Machine-learning estimates, not calculations

estimated r2SCAN+rVV10 gives La<sub>2</sub>BiO<sub>2</sub>(101) (I4/mmm) deposited on Hf<sub>2</sub>N<sub>2</sub>S(0001) (P-3m1) (remark: this method failed a lab check: work of separation) a work of separation of 1.1 J/m².
estimated r2SCAN+rVV10 gives NiO(100) (Fm-3m) deposited on RuAs<sub>2</sub>(101) (Pnnm) a work of separation of 1.1 J/m².
estimated r2SCAN+rVV10 predicts that Im-3m W(110) on R-3c InF3(10-14) (remark: this method failed a lab check: work of separation) has a work of separation of 2 J/m².
estimated r2SCAN+rVV10 gives ScGe<sub>2</sub>(010) (Cmcm) deposited on CsAu(100) (Pm-3m) (remark: this method failed a lab check: work of separation) a work of separation of 1.1 J/m².
estimated r2SCAN+rVV10 gives Pm-3m LaPb3(111) on P42/nmc Nb4O5(201) a work of separation of 1.5 J/m².
estimated r2SCAN+rVV10 predicts that PdS(101) (P4<sub>2</sub>/m) deposited on Ca<sub>3</sub>SiO(100) (Pnma) has a work of separation of 2.5 J/m².
estimated r2SCAN+rVV10 gives TaO<sub>2</sub>(101) (P4<sub>2</sub>/mnm) deposited on Al<sub>2</sub>O<sub>3</sub>(0001) (R-3c) (remark: this method failed a lab check: work of separation) a work of separation of 1.6 J/m².
estimated r2SCAN+rVV10 gives TiC(100) (Fm-3m) deposited on V<sub>3</sub>B<sub>4</sub>(112) (Immm) a work of separation of 3 J/m².
estimated r2SCAN+rVV10 gives TiGe<sub>2</sub>(111) (Fddd) deposited on NaErS<sub>2</sub>(10-14) (R-3m) (remark: this method failed a lab check: work of separation) a work of separation of 0.5 J/m².
estimated r2SCAN+rVV10 predicts that Ce(111) on Sr2TiO4(001) (K2NiF4 structure) (remark: this method failed a lab check: a work of adhesion's change between two substrates) has a work of separation of 1.7 J/m².
estimated r2SCAN+rVV10 predicts that MnPt(110) (P4/mmm) deposited on YMg(100) (Pm-3m) has a work of separation of 3.4 J/m².
estimated r2SCAN+rVV10 predicts that ZrPtGe(100) (Pnma) deposited on KH(100) (Fm-3m) (remark: this method failed a lab check: work of separation) has a work of separation of 1.2 J/m².
estimated r2SCAN+rVV10 gives ZnTe(111)A (F-43m) deposited on MoSe<sub>2</sub>(0001) (P6<sub>3</sub>/mmc) a work of separation of 0.3 J/m².
estimated r2SCAN+rVV10 predicts that Pm-3m TbHg(110) on Fm-3m Pd(111) has a work of separation of 3.8 J/m².
estimated r2SCAN+rVV10 gives La(100) (Fm-3m) deposited on Si(100) (Fd-3m) (remark: this method failed a lab check: work of separation) a work of separation of 3.8 J/m².
estimated r2SCAN+rVV10 gives Hf<sub>2</sub>S(10-12) (P6<sub>3</sub>/mmc) deposited on SrSn(010) (Cmcm) a work of separation of 1.4 J/m².
estimated r2SCAN+rVV10 gives Sc<sub>4</sub>C<sub>3</sub>(110) (I-43d) deposited on Cs<sub>2</sub>GeF<sub>6</sub>(110) (Fm-3m) a work of separation of 0.9 J/m².
estimated r2SCAN+rVV10 gives Fm-3m PaN(100) on Pm-3m FeNi3(111) a work of separation of 3.7 J/m².
estimated r2SCAN+rVV10 predicts that VTc(111) (Pm-3m) deposited on Bi<sub>2</sub>Ir<sub>2</sub>O<sub>7</sub>(111) (Fd-3m) has a work of separation of 3.8 J/m².
estimated r2SCAN+rVV10 predicts that Fm-3m HgPo(110) on Pm-3m Cu3Au(100) has a work of separation of 2.1 J/m².
estimated r2SCAN+rVV10 gives Na(100) (Im-3m) deposited on Ti<sub>3</sub>AlC<sub>2</sub>(0001) (P6<sub>3</sub>/mmc) a work of separation of 1.2 J/m².
estimated r2SCAN+rVV10 predicts that Na(110) (Im-3m) deposited on NiSb<sub>2</sub>(110) (Pnnm) has a work of separation of 1.3 J/m².
estimated r2SCAN+rVV10 predicts that Cr<sub>3</sub>C<sub>2</sub>(001) (Pnma) deposited on Er(10-10) (P6<sub>3</sub>/mmc) has a work of separation of 3.6 J/m².
estimated r2SCAN+rVV10 gives V(110) bonded to rock salt-structured CaO(001) (remark: this method failed a lab check: a work of adhesion's change between two substrates) a work of separation of 1.2 J/m².
estimated r2SCAN+rVV10 gives Pd<sub>4</sub>Se(001) (P-42<sub>1</sub>c) deposited on TlCl(100) (Pm-3m) (remark: this method failed a lab check: work of separation) a work of separation of 1.2 J/m².
estimated r2SCAN+rVV10 predicts that LuN(100) (Fm-3m) deposited on AlAs(110) (F-43m) has a work of separation of 0.8 J/m².
estimated r2SCAN+rVV10 gives Tl(0001) (P6<sub>3</sub>/mmc) deposited on CuAlTe<sub>2</sub>(001) (I-42d) (remark: this method failed a lab check: work of separation) a work of separation of 0.4 J/m².
estimated r2SCAN+rVV10 gives DyH<sub>2</sub>(111) (Fm-3m) deposited on Ru<sub>4</sub>Si<sub>3</sub>(001) (Pnma) a work of separation of 2.8 J/m².
estimated r2SCAN+rVV10 gives a film of PrCuS2(001) on TbVO4(100) a work of separation of 0.9 J/m².
estimated r2SCAN+rVV10 gives FeRh(100) (Pm-3m) deposited on Mo<sub>3</sub>Ge(100) (Pm-3n) a work of separation of 4.6 J/m².
estimated r2SCAN+rVV10 predicts that CaSnO<sub>3</sub>(0001) (R-3) deposited on BeO(0001)A (P6<sub>3</sub>mc) has a work of separation of 2.7 J/m².
estimated r2SCAN+rVV10 predicts that TaS<sub>2</sub>(0001) (P6<sub>3</sub>/mmc) deposited on ZrN(100) (Fm-3m) has a work of separation of 2 J/m².